Machine-learning estimates, not calculations

We ran surrogate HSE06 on the -2 state of S(C) diffusing via V(C) in SiC (4H) and found that its rate-limiting migration barrier is 3.96 eV. We ran ML-HSE06 on Zn occupying one Ge site immediately neighbouring Zn at a site normally held by Ge in germanium and found that its binding energy (positive if they attract) (Zn_Ge(-2) + Zn_Ge(-2) → Zn_Ge–Zn_Ge(-4)) is -1.45 eV. When a complex of Cd on the Si sublattice and C substituting for Si at nearest-neighbour separation in quartz (SiO2) [P3221] is calculated with ML-predicted HSE06 (remark: shallow levels aren't counted), the -1/-2 ionization level above the VBM is 3.19 eV. We ran ML-estimated HSE06 on the Sb_Zn-Zn_O complex in wurtzite ZnO and found that its binding energy (positive if they attract) (Fermi level at the valence band's top) is -3.15 eV. When As on N's site next to N on Ga's site in wurtzite GaN is calculated with ML-estimated HSE06, the pair binding energy (As_N(0) + N_Ga(0) → As_N–N_Ga(0)) is 1.96 eV. We ran estimated HSE06 on the H interstitial with an interstitial Ni atom as its nearest neighbour in diamond cubic Si and found that its reaction energy gain for H_i(+1) + Ni_i(0) → H_i–Ni_i(+1) is 0.26 eV. We ran ML-estimated HSE06 on Be at a Ga site next to a Sn atom occupying a Ga site in InGaZnO4 [P2/m] (an ordered alloy) (remark: shallow levels aren't counted) and found that its (+1/0) level measured from the valence band maximum is 0.41 eV. When N on the O sublattice directly beside one Zn atom in place of a host Ge atom in quartz-type GeO2 is calculated with ML-estimated HSE06, the reaction energy gain for N_O(+2) + Zn_Ge(0) → N_O–Zn_Ge(+2) is 3.51 eV. When the interstitial Au atom carrying total charge +3 in Ga2O3 (β-phase) is calculated with estimated HSE06, the rate-limiting migration barrier is 1.21 eV. We ran estimated HSE06 on the nearest-neighbour configuration of F occupying one O site and interstitial Cu in cubic Sc2O3 [Ia-3] (remark: shallow levels aren't counted) and found that its ε(+2/0) referenced to the valence band edge is 4.52 eV. When S substituting for P as a nearest neighbour of the Ge-on-Ga substitution in zinc-blende GaP is calculated with ML-predicted HSE06, the binding energy (positive if they attract) (Ge_Ga(+1) + S_P(+1) → Ge_Ga–S_P(+2)) is -0.63 eV. We ran ML-predicted r2SCAN on Cl hopping via vacancies in Al2O3 [R-3c] (corundum, on O's site, paired with a vacancy of O, charge -1) and found that its migration barrier is 5.25 eV. When P on N's site next to S on N's site in wurtzite AlN is calculated with ML-estimated HSE06, the binding energy (positive if they attract) (P_N(0) + S_N(+1) → P_N–S_N(+1)) is -0.05 eV. We ran ML-HSE06 on the nearest-neighbour configuration of F on the O sublattice and a single Ti atom replacing Sn in tetragonal SnO and found that its binding energy in the neutral charge state is 0.01 eV. When Ge_int in the 0 charge state in zinc-blende CdTe is calculated with surrogate r2SCAN, the rate-limiting migration barrier is 0.54 eV. We ran surrogate HSE06 on the 1NN complex of Ba at a site normally held by Ga with the O_i defect in CuAu-I ordered InGaAs2 [P-4m2] (an ordered alloy) and found that its defect-pair binding energy for Ba_Ga(+1) + O_i(0) → Ba_Ga–O_i(+1) is 0.46 eV. We ran ML-estimated HSE06 on a nearest-neighbor pair of titanium on the aluminum site and a silver atom occupying an aluminum site in rhombohedral LaAlO3 and found that its pair binding energy for a Fermi level at the conduction band's bottom is 0.11 eV. When the Sb interstitial in charge state +1 in WS2 [P63/mmc] (bulk 2H) is calculated with estimated HSE06, the migration enthalpy is 0.99 eV. We ran surrogate HSE06 on carbon replacing an arsenic atom paired with interstitial nickel in cubic GaAs (remark: shallow levels aren't counted) and found that its transition level above valence band (0/-1) is 0.53 eV. We ran surrogate HSE06 on Ta(Zn) diffusing via V(Zn) [+1] in zinc-blende ZnTe and found that its migration barrier is 1.63 eV. We ran estimated HSE06 on the first-neighbour pair formed by one N atom in an interstitial position and K at an interstitial site in monoclinic HfO2 [P21/c] and found that its binding energy evaluated at the conduction band's bottom is 0.91 eV. We ran ML-HSE06 on a complex of a single Sn atom replacing Si and the N-on-O substitution at nearest-neighbour separation in HfSiO4 [I41/amd] and found that its binding energy of the -1 complex is 0.32 eV. We ran ML-predicted HSE06 on the Ge_In substitutional defect in the first coordination shell of Te at a site normally held by O in bixbyite In2O3 [Ia-3] (remark: shallow levels aren't counted) and found that its transition level above valence band (+7/+5) is 0.31 eV. When Se_O with a neighbouring V_O with charge +2 in hexagonal La2O3 is calculated with ML-HSE06, the long-range migration barrier is 1.79 eV. When In occupying one Ca site next to Te on the F sublattice in fluorite CaF2 is calculated with surrogate HSE06, the complex binding energy for total charge 0 is 1.66 eV. When the nearest-neighbour configuration of a single Li interstitial and the Nb-on-Sr substitution in tetragonal SrTiO3 is calculated with ML-estimated HSE06 (remark: shallow levels aren't counted), the energy of the +4/+3 transition above the valence band top is 2.36 eV. When a complex of carbon on the zirconium site and lithium at a zirconium site in monoclinic ZrO2 is calculated with ML-predicted HSE06 (remark: shallow levels aren't counted), the -1/-3 thermodynamic level (from VBM) is 1.9 eV. When the Zn-on-Mo substitution adjacent to the B-on-Mo substitution in molybdenite (MoS2) [P63/mmc] is calculated with ML-predicted HSE06, the binding energy of the pair in charge state 0 is 0.92 eV. When a pair made of an yttrium-for-tin substitution and the vanadium interstitial in rutile O2Sn [P4_2/mnm] is calculated with ML-estimated HSE (remark: shallow levels aren't counted), the transition level above valence band (+2/+1) is 2.43 eV. When Si_int(0) in BAs [F-43m] (zinc-blende) is calculated with ML-estimated r2SCAN, the hopping barrier for long-range diffusion is 1.16 eV. We ran ML-estimated HSE06 on one Al atom in place of a host Si atom and Li at an interstitial site side by side in zircon-type ZrSiO4 and found that its energy released by the reaction Al_Si(-1) + Li_i(+1) → Al_Si–Li_i(0) is 0.57 eV. We ran estimated r2SCAN on mobile interstitial C in the 0 charge state in BeO [P63mc] (wurtzite) and found that its activation energy for migration is 1.69 eV.